Every entry in this file is a machine-learned estimate of what the listed functional would return, not a calculated or measured result. Some random noise has been added.

The ML-predicted HSE06 value of the defect-defect binding energy for Y occupying one Si site and the Pd-on-Si substitution in adjacent positions in the SiGe lattice (remark: all defects neutral) is 1.0 eV.
Estimated full dissociation energy (cost of separating the cluster into a vacancy and individual dopants, all neutral) for a single SiP3V defect in Ge (ML-predicted HSE06): about 4.3 eV.
ML-predicted HSE06 total cluster binding energy for a cluster of two Ge and two In substituted next to a vacancy in Si (Fd-3m) (remark: all defects neutral): 4.41 eV.
We report the ML-predicted HSE06 total complex binding energy (summed formation energies of the neutral constituents minus that of the neutral cluster) for the vacancy-dopant cluster P2V in germanium as about 2.4 eV.
Applied to a vacancy decorated with two Mg and one Sb on adjacent substitutional sites in Ge (Fd-3m) (remark: all defects neutral), ML-predicted HSE06 gives the cumulative binding energy as about 4.2 eV.
The binding energy (neutral pair relative to its separate neutral parts, positive if bound) for substitutional Mo and an interstitial vanadium atom on neighbouring sites in Si, according to ML-predicted HSE06, is 1.90 eV.
ML-predicted HSE06 | a cluster of one B and three Sn substituted next to a vacancy in Ge (Fd-3m) (remark: all defects neutral) | total cluster binding energy | 1.81 eV
Q: What is the ML-predicted HSE06 neutral-pair binding energy for SiGe with the Ag-on-Ge substitution sitting right next to one W atom in place of a host Si atom? A: 1.0 eV.
The pair binding strength (energy by which the neutral pair lies below its separate neutral constituents) obtained with ML-predicted HSE06 for Ge (Fd-3m) with Nb at an interstitial site sitting right next to the C-on-Ge substitution is 1.05 eV.
Density functional theory with ML-predicted HSE06 puts the interstitial trapping energy (energy before capture minus energy after, neutral charge states throughout) for a single Ge4V defect in silicon after capturing an extra Ag atom between lattice sites at 4.34 eV.
For the first-neighbour pair formed by Re on the Si sublattice and a single Sc interstitial in SiGe, ordered as zinc blende (the real alloy is random), we find the ML-predicted HSE06 binding energy (neutral pair relative to its separate neutral parts, positive if bound) to be about 1.8 eV.
Estimated pair binding energy (neutral charge states, negative if unbound) for Re occupying one Ge site and Y at a site normally held by Ge side by side in germanium (ML-predicted HSE06): 1.79 eV.
Using ML-predicted HSE06, we find that the total cluster binding energy for a vacant site bordered by two Sb and two Mg in substitutional positions in Si (remark: all defects neutral) is about 6.8 eV.
The ML-predicted HSE06 prediction for the neutral binding energy (referenced to the two isolated neutral defects, positive if pairing is favoured) of the Na-on-Si substitution and the Ru-on-Si substitution on neighbouring sites in silicon is 1.93 eV.
For the 1NN complex of Cr at a site normally held by Ge with an extra Hf atom between lattice sites in SiGe (F-43m), the neutral-pair binding energy (positive when the pair is more stable than its separate neutral parts) expected from ML-predicted HSE06 is 2.5 eV.
Our ML-predicted HSE06 estimate of the binding energy for one Cl atom in an interstitial position adjacent to one F atom in an interstitial position in silicon (remark: all defects neutral) is about 0.56 eV.
For Br at a site normally held by Si in the first coordination shell of a single Zr atom replacing Si in Si (Fd-3m), the association energy (energy released on pairing, with all species neutral) expected from ML-predicted HSE06 is about 2.3 eV.
